Machine-learning estimates, not calculations

[surrogate r²SCAN+rVV10] cubic Cr3Si (100)/cubic Rh (111): work of separation = 5.4 J/m^2
[surrogate r²SCAN+rVV10] P-3m1 CaMg2As2(10-11) on P63/mmc BaAgP(0001): work of separation = 0.72 J/m^2